Estimated by a model fitted to DFT

We ran ML-predicted r2SCAN+rVV10 on SnSe(010) (Cmcm) covered by cubic RuAl(110) (remark: this method failed a lab check: work of separation) and found that its work of separation is 1.47 J m-2. We ran ML-predicted r2SCAN+rVV10 on Fm-3m PbTe(100) on P63mc AlN(10-10) and found that its work of separation is 0.81 J m-2. We ran ML-predicted r2SCAN+rVV10 on cubic Xe(111) covered by aragonite-type LaBO3(011) and found that its work of separation is 0.22 J m-2. When Pnnm CuSe2(101) on C2/m TaAs2(10-1) is calculated with ML-predicted r2SCAN+rVV10, the work of separation is 0.77 J m-2. When Pnma YF3(101) on Cmcm La3TaO7(110) is calculated with ML-predicted r2SCAN+rVV10, the work of separation is 1.16 J m-2. When orthorhombic K2Se3(100) covered by fluorite-type NiSi2(110) is calculated with ML-predicted r2SCAN+rVV10 (remark: this method failed a lab check: work of separation), the work of separation is 0.76 J m-2. We ran ML-predicted r2SCAN+rVV10 on tetragonal SrGa4(112) covered by tetragonal TiAl(001) and found that its work of separation is 3.15 J m-2. We ran ML-predicted r2SCAN+rVV10 on P4/mmm MnAl(001) on P63mc MoN(10-10) and found that its work of separation is 3.86 J m-2. We ran ML-predicted r2SCAN+rVV10 on orthorhombic GeS(100) covered by orthorhombic YSi(010) (remark: this method failed a lab check: work of separation) and found that its work of separation is 1.48 J m-2. We ran ML-predicted r2SCAN+rVV10 on pyrite-type PtAs2(100) covered by rhombohedral Ti8C5(01-12) (remark: this method failed a lab check: work of separation) and found that its work of separation is 2.56 J m-2. When cubic CeO2(110) covered by orthorhombic ZrGeTe4(010) is calculated with ML-predicted r2SCAN+rVV10, the work of separation is 0.33 J m-2. When bcc Ta(110) covered by orthorhombic HfSi(110) is calculated with ML-predicted r2SCAN+rVV10, the work of separation is 3.91 J m-2. We ran ML-predicted r2SCAN+rVV10 on tetragonal MnGa(001) covered by hexagonal TiB2(10-12) and found that its work of separation is 4.56 J m-2. We ran ML-predicted r2SCAN+rVV10 on orthorhombic CaSc2O4(100) covered by cubic LaRh2(111) (remark: this method failed a lab check: work of separation) and found that its work of separation is 1.45 J m-2. We ran ML-predicted r2SCAN+rVV10 on R-3m NaInSe2(10-14) on F-43m Li2AgSb(110) and found that its work of separation is 0.62 J m-2. We ran ML-predicted r2SCAN+rVV10 on Sc(0001) on B-ended MoB2(0001) (rhombohedral MoB2 structure) (remark: this method has passed no lab check, and failed one on pairs that react) and found that its work of separation is 5.38 J m-2.